KClSe [Cmcm], K vacancy / ML-r2SCAN+rVV10 with HSE06 band edges (remark: further charges may be stable) / transition level above valence band (0/-1) 0.73 eV